Estimated by a model fitted to DFT

| Compound | Space group | Case | Theory | Result |
|---|---|---|---|---|
| ZnTe | - | mobile interstitial Co in the -1 charge state, zinc-blende | estimated r2SCAN | kinetic barrier to long-range diffusion 0.55 eV |
| AlAs | F-43m | interstitial Br in charge state +1, zinc-blende | ML-estimated r2SCAN | migration energy 1.31 eV |
| Ru | - | P_Ru + V_Ru complex, hcp | ML-estimated r2SCAN | migration barrier 1.69 eV |
| 3C-silicon carbide | - | vanadium diffusing interstitially, net charge 0 | ML-estimated HSE06 | migration barrier 2.28 eV |
| GaP | - | interstitial N atoms carrying total charge -2, zinc-blende | surrogate r2SCAN | migration barrier 1.34 eV |
| Si3N4 | - | C_int in the 0 charge state, β-phase | ML-estimated HSE06 | diffusion barrier 1.17 eV |
| rhombohedral LaAlO3 | - | N atom at an interstitial site in the -3 charge state | ML-HSE06 | diffusion barrier 1.61 eV |
| diamond | - | Ga substituting C and migrating via a C vacancy in the +1 charge state | ML-r2SCAN | migration barrier 9.41 eV |
| wurtzite ZnO | - | mobile interstitial Cr carrying total charge +2 | estimated HSE06 | hopping barrier for long-range diffusion 0.86 eV |
| CoSi2 | - | As_Co-V_Co pair, fluorite-type | ML-predicted r2SCAN | migration energy 2.84 eV |
| HfO2 | - | +1 state of N_O bound to a nearest-neighbour O vacancy, monoclinic | ML-estimated r2SCAN | hopping barrier for long-range diffusion 2.27 eV |
| bulk 2H-MoS2 | - | Ta interstitial [+5] | estimated r2SCAN | rate-limiting migration barrier 1.53 eV |
| HfZrO4 | Pc | Re migration by the interstitial mechanism, ordered ferroelectric, charge +2 | ML-predicted HSE06 | diffusion barrier 2.64 eV |
| cuprite Cu2O | - | In interstitial in charge state +3 | ML-estimated r2SCAN | rate-limiting migration barrier 0.56 eV |
| Si | Fd-3m | migration of interstitial Zr, diamond-cubic, charge 0 | ML-HSE06 | activation energy for migration 2.24 eV |
| monoclinic ZrO₂ | P2₁/c | vanadium hopping between interstitial positions, 5+ charge state | ML-DFT-r2SCAN | migration barrier 1.97 eV |